| Compound | Method | Onset of direct absorption at 1 per μm [eV] |
|---|---|---|
| monoclinic double perovskite Sr₂LuTaO₆ | ML-r²SCAN shifted to the HSE06 gap | 5.64 |